Machine-learning estimates for real and hypothetical materials (not simulated directly):

compound, space group, theory, bulk modulus [GPa]
cubic Hg3(AsO4)Br, P213, ML-DFT-r2SCAN, 44
monoclinic Ti3PaVO11, P21/m, ML-r2SCAN+rVV10, 151